ML estimates for known or invented materials (not first-principles results).

Task: estimate the ML-r2SCAN+rVV10 result for tetragonal TiAl3 (112) on top of cubic PbSe (111) (remark: this method failed a lab check).
Answer: work of separation (WoS) 0.82 J m-2

Q: What does ML-r2SCAN+rVV10 give for TiSi2 (111) (Fddd) on top of cubic LuMg (100) (remark: this method failed a lab check)?
A: The work of separation (WoS) is 3.17 J m-2.

Q: What does ML-r2SCAN+rVV10 give for bcc Mo (110) on top of half-Heusler YPtSb (100) (remark: this method failed a lab check)?
A: The work of separation (WoS) is 2.85 J m-2.

Task: estimate the ML-r2SCAN+rVV10 result for L10 MnPt (001) on top of orthorhombic Sr3Sn2O7 (100) (remark: this method failed a lab check).
Answer: work of separation (WoS) 1.28 J m-2

Q: What does ML-r2SCAN+rVV10 give for tetragonal CoSn2 (110) on top of cubic CrN (100) (remark: this method failed a lab check)?
A: The work of separation (WoS) is 1.34 J m-2.

Task: estimate the ML-r2SCAN+rVV10 result for Pna21 CdP2(100) on Cm ScAl3N4(010) [wurtzite (11-20)] (remark: this method failed a lab check).
Answer: work of separation (WoS) 1.04 J m-2

Q: What does ML-r2SCAN+rVV10 give for cubic ZrN (100) on top of fcc Ac (111) (remark: this method failed a lab check)?
A: The work of separation (WoS) is 1.57 J m-2.

Task: estimate the ML-r2SCAN+rVV10 result for tetragonal CaMoO4 (001) on top of chalcopyrite MgGeAs2 (100) (remark: this method failed a lab check).
Answer: work of separation (WoS) 0.69 J m-2

Q: What does ML-r2SCAN+rVV10 give for orthorhombic AlGaN2 (110) [wurtzite (10-10)] on top of trigonal La2O2S (0001) (remark: this method failed a lab check)?
A: The work of separation (WoS) is 1.76 J m-2.

Q: What does ML-r2SCAN+rVV10 give for cubic InP (100) on top of cubic TiW (100) [bcc (100)] (remark: this method failed a lab check)?
A: The work of separation (WoS) is 3.86 J m-2.

Task: estimate the ML-r2SCAN+rVV10 result for PbFCl-type LaSF (001) on top of α-SeO2 (100) (remark: this method failed a lab check).
Answer: work of separation (WoS) 0.34 J m-2

Q: What does ML-r2SCAN+rVV10 give for P63/mmc Ta2GaC(0001) on P-3m1 CaMg2As2(0001) (remark: this method failed a lab check)?
A: The work of separation (WoS) is 1.87 J m-2.

Task: estimate the ML-r2SCAN+rVV10 result for fcc Ag (100) on top of cubic AlP (110) (remark: this method failed a lab check).
Answer: work of separation (WoS) 1.18 J m-2

Task: estimate the ML-r2SCAN+rVV10 result for orthorhombic CoAsS (010) on top of cubic ZnS (100) (remark: this method failed a lab check).
Answer: work of separation (WoS) 0.89 J m-2

Q: What does ML-r2SCAN+rVV10 give for MAX-phase Ti2AlN (0001) on top of cubic AgCl (110) (remark: this method failed a lab check)?
A: The work of separation (WoS) is 3.12 J m-2.

Q: What does ML-r2SCAN+rVV10 give for P-3m1 La2O2Se(0001) on Fm-3m BaO(100) (remark: this method failed a lab check)?
A: The work of separation (WoS) is 0.68 J m-2.